Learned estimates of DFT results for known or invented materials (not simulated directly):

formula & theory & Schottky barrier height for electrons [eV] \\
\hline
Ca(111)/ZnGa$_2$O$_4$(001) stack & ML-r2SCAN+rVV10 with HSE06 band edges & 0.00 \\
CoAl(110) on LiTaO3(10−10) (lithium niobate structure) & ML-r2SCAN+rVV10 with HSE06 band edges & 1.23 \\
Pb(001)/Bi$_2$O$_3$(010) stack & ML-r2SCAN+rVV10 with HSE06 band edges & 1.12 \\
Rh(001)/La$_2$O$_3$(0001) stack & ML-r2SCAN+rVV10 with HSE06 band edges & 2.49 \\
Pt(111)/ZnO(11$\bar{2}$0) stack & ML-r2SCAN+rVV10 with HSE06 band edges & 0.63 \\
TiN(001)/CaWO$_4$(001) stack & ML-r2SCAN+rVV10 with HSE06 band edges & 0.58 \\
Ir(001)/LaAlO$_3$(10$\bar{1}$4) stack & ML-r2SCAN+rVV10 with HSE06 band edges & 2.16 \\
Pb(111)/LiF(110) stack & ML-r2SCAN+rVV10 with HSE06 band edges & 5.95 \\
Cu(001)/PbF$_2$(110) stack & ML-r2SCAN+rVV10 with HSE06 band edges & 2.27 \\
AgMg(110)/CaTiO$_3$(001) stack & ML-r2SCAN+rVV10 with HSE06 band edges & 0.10 \\
Cu(001)/YF$_3$(111) stack & ML-r2SCAN+rVV10 with HSE06 band edges & 4.02 \\
Sn(100)/Sc$_2$Si$_2$O$_7$(111) stack & ML-r2SCAN+rVV10 with HSE06 band edges & 2.20 \\
Rh(001)/YTaO$_4$(010) stack & ML-r2SCAN+rVV10 with HSE06 band edges & 1.57 \\
CoAl(110)/CeO$_2$(111) stack & ML-r2SCAN+rVV10 with HSE06 band edges & 0.74 \\
RuAl(110) on Ta2O5(110) (B-type pentoxide structure) & ML-r2SCAN+rVV10 with HSE06 band edges & 1.63 \\
TiAl(101)/BaF$_2$(111) stack & ML-r2SCAN+rVV10 with HSE06 band edges & 2.25 \\